1. Sn(110)/CsN₃(112) interface: ML-r²SCAN+rVV10 with HSE06 band edges (remark: this method failed a lab check) electron barrier 2.94 eV
2. PdSi(011)/Sb₂Se₃(101) interface: ML-r²SCAN+rVV10 with HSE06 band edges (remark: this method failed a lab check) electron barrier 0.38 eV
3. Re₃WC₂ in Cm, monoclinic, (010)-oriented surface: ML-r2SCAN surface energy 3.53 J/m2
4. Sr3TeO4I2 in Amm2: ML-HSE06 estimated band gap 4.42 eV
5. Zr₅Ge₄ in P4₁2₁2, tetragonal: ML-r2SCAN estimated band gap 0.00 eV
6. Si₀.₄₈Sr₀.₄₁La₀.₁₁O₁.₁₉N₀.₂₃ glass: ML-HSE06 (remark: a learned potential made the glass) estimated gap with tail states 4.28 eV
7. Fe2CrSe4 in Cm, Fe and Cr on each other's sites, charge: 0: ML-r2SCAN energy to exchange two nearby atoms 0.21 eV
8. Pt₂B(101̄0)/AgLaOS(102) interface, coincidence cell 2: ML-r²SCAN+rVV10 with HSE06 band edges (remark: this method failed a lab check) electron barrier 1.29 eV
9. Ba₅SrS₆ in Pmn2₁, orthorhombic: ML-r2SCAN hole mass 1.06 m_e
10. VGaO₄ in C2, monoclinic, Ga vacancy hopping, ion charge: 3, path: the easiest: ML-HSE06 on a learned potential's paths migration barrier 1.41 eV
11. cubic double perovskite WZnBa₂O₆, substitutional La on the Ba site: ML-HSE06 (remark: further charges may be stable) transition level above valence band (+1/0) 3.88 eV
12. V₂Sc₂O₇ in Fd3̄m, cubic, vanadium diffusing interstitially, ion charge: 2, path: the easiest: ML-r²SCAN on a learned potential's paths migration barrier 1.11 eV
13. Y₄Se₃ in I4̄3d, cubic, (332)-oriented surface: ML-r²SCAN+D4 surface energy 0.98 J/m2
14. W₃Co₂Sm₆Ce₂C₉ in Imm2, orthorhombic, (001)-oriented surface: ML-r2SCAN work function 2.35 eV
15. As(0001) contact to 1L-ZrNCl: ML-r²SCAN+rVV10 unrelaxed work of separation 0.22 J/m²
16. VN₂O₇ in P2₁, monoclinic: ML-r²SCAN+U and HSE06 static dielectric constant 6.43
17. film of Fe₂B(001) on rhombohedral Al₂O₃(0001): ML-r²SCAN+rVV10 (remark: this method failed a lab check) work of separation 1.58 J/m²
18. VH₂(110)/SrO(100) interface: ML-r²SCAN+rVV10 with HSE06 band edges (remark: this method failed a lab check) electron barrier 1.18 eV
19. Cu₂RaO₃ in Cmmm, orthorhombic: ML-r²SCAN+U (remark: without LO-TO splitting) highest zone-center phonon 573 cm-1
20. film of WS₂(0001) on hexagonal GaN(101̄0): ML-r²SCAN+rVV10 (remark: this method failed a lab check) work of separation 0.42 J/m²
21. SiO₂-Al₂O₃-Y₂O₃ glass (molar ratio 77.3:18.4:4.3): ML-HSE06 (remark: a learned potential made the glass) estimated gap with tail states 5.85 eV
22. TiZn₂ on a Si(100) substrate: ML-r2SCAN interface energy 0.58 J/m²
23. Pt(001) on a ZnWO₄(010) substrate: ML-r²SCAN+rVV10 with HSE06 band edges electron barrier 1.19 eV
24. TiAlGaBeO₆ in Cm, monoclinic, (101̄)-oriented surface, from the bulk band edges: ML-HSE06 ionization potential 8.22 eV